Surrogate-model predictions for real and hypothetical materials.

K3CsSn3Te8 (P4/nbm) was studied in ML-r²SCAN+rVV10, where its m* of holes parallel to the (001) plane equals 1.13 m₀. Within ML-r²SCAN, AuH6KMg (No. 149) is found to have a m* of holes parallel to the (001) plane of 0.96 m₀. InCoCaCl6 (P312) was studied in ML-r²SCAN+U+rVV10, where its m* of holes parallel to the (001) plane equals 1.54 m₀. Within ML-r²SCAN, Nb2O8Rb2Zr (No. 147) is found to have a m* of holes parallel to the (001) plane of 9.1 m₀. Within ML-r²SCAN, diyttrium trisulfate (No. 167) is found to have a m* of holes parallel to the (001) plane of 9.2 m₀. Within ML-r²SCAN+rVV10, BiSe3Si (No. 148) is found to have a m* of holes parallel to the (001) plane of 1.07 m₀. Within ML-r²SCAN+U, AcHf2NaO7 (No. 160) is found to have a m* of holes parallel to the (001) plane of 2.73 m₀. Ag2K3LiSeTe2 (No. 129) was studied in ML-r²SCAN+rVV10, where its m* of holes parallel to the (001) plane equals 0.53 m₀.